LuOGa2 in Cmcm, (010) slab; ML-r²SCAN; work function Φ: 4.34 eV
monolayer TiS3 on TiTe2; ML-r2SCAN+rVV10; rigid work of separation: 0.29 J/m^2
Mg4BIr3Pd9Au3 in Cm; ML-r²SCAN; bulk elastic modulus: 166 GPa
CaSc(PO4)F2 in P2_1/c; ML-HSE; ion-clamped dielectric constant: 2.68
Ca2GeO4 in Fddd, chlorine replacing oxygen; ML-HSE (remark: further charges may be stable); (0/+1) donor level above the valence band: 4.21 eV
MgSiN2 (120)/SnTe (110) interface; ML-r2SCAN+rVV10 with HSE06 band edges; ΔEv (film relative to the substrate): -2.53 eV
BaMg2As2 in P-3m1, temperature: 300; ML-r²SCAN; r2SCAN-BTE orientationally averaged lattice thermal conductivity at room temperature in the isotopically pure limit: 6.9 W/m-K
Ba3Zn9Bi4Pd12 in C2, (11-1) slab; ML-r²SCAN; surface energy γ: 0.82 J/m^2